Compound	Method	Remark	Conduction band lineup (second layer measured from the first layer) [eV]
junction between Sr0.5Pb0.5Zr0.75Hf0.25O3 and KTaxSb1−xO3 (x = 0.5), strained to KTa0.25Nb0.75O3 (001)	an ML model of a dielectric-dependent hybrid + spin-orbit coupling	this method failed a lab check	-0.39
junction between K0.5Na0.5Ta0.5Nb0.5O3 and PbTiO3, strained to Ca0.5Pb0.5TiO3 (001)	an ML model of a dielectric-dependent hybrid + spin-orbit coupling	this method failed a lab check	0.16
junction between β-(AlxGa1−x)2O3 (x = 0.375) and β-(InxGa1−x)2O3 (x = 0.125), strained to β-AlGaO3 (−201)	an ML model of a dielectric-dependent hybrid + spin-orbit coupling	this method failed a lab check	-0.73
junction between KxNa1−xTaO3 (x = 0.5) and CaSnO3, strained to SrTiO3 (001)	an ML model of a dielectric-dependent hybrid + spin-orbit coupling	this method failed a lab check	0.67
junction between SrHfxTi1−xO3 (x = 0.5) and PbTiO3, strained to LaScO3 (001)	an ML model of a dielectric-dependent hybrid + spin-orbit coupling	this method failed a lab check	-1.04
junction between NaTaxSb1−xO3 (x = 0.75) and NaSbO3, strained to NdGaO3 (001)	an ML model of a dielectric-dependent hybrid + spin-orbit coupling	this method failed a lab check	-1.63
K0.5Ag0.5NbO3/SrZr0.5Sn0.5O3 on NdScO3(001)	an ML model of a dielectric-dependent hybrid + spin-orbit coupling	this method failed a lab check	3.13
PbTiO3/LaAl0.25Sc0.75O3 on Ca0.5Pb0.5SnO3(001)	an ML model of a dielectric-dependent hybrid + spin-orbit coupling	this method failed a lab check	2.85
junction between β-Al0.25In0.25Ga1.5O3 and β-Al0.75In0.5Ga0.75O3, strained to β-Al1.5In0.25Ga0.25O3 (001)	an ML model of a dielectric-dependent hybrid + spin-orbit coupling	this method failed a lab check	0.01
junction between β-Al0.25In0.25Ga1.5O3 and β-(AlxGa1−x)2O3 (x = 0.75), strained to β-Al1.5Ga0.5O3 (−201)	an ML model of a dielectric-dependent hybrid + spin-orbit coupling	this method failed a lab check	1.29
junction between La0.5Bi0.5Lu0.5Y0.5O3 and BaZrO3, strained to BaTiO3 (001)	an ML model of a dielectric-dependent hybrid + spin-orbit coupling	this method failed a lab check	-0.10
junction between CaxPb1−xTiO3 (x = 0.5) and PbHfO3, strained to SrTiO3 (001)	an ML model of a dielectric-dependent hybrid + spin-orbit coupling	this method failed a lab check	0.28
junction between β-Al0.5In0.25Ga1.25O3 and β-AlGaO3, strained to β-Al1.25Ga0.75O3 (−201)	an ML model of a dielectric-dependent hybrid + spin-orbit coupling	this method failed a lab check	0.70
Sr0.5Pb0.5TiO3/PbZrO3 on AgNbO3(001)	an ML model of a dielectric-dependent hybrid + spin-orbit coupling	this method failed a lab check	0.58
junction between LaAlO3 and NaSbO3, strained to PbTiO3 (001)	an ML model of a dielectric-dependent hybrid + spin-orbit coupling	this method failed a lab check	-2.95
La0.5Y0.5Al0.25Sc0.75O3/SrZrO3 on AgTaO3(001)	an ML model of a dielectric-dependent hybrid + spin-orbit coupling	this method failed a lab check	-1.05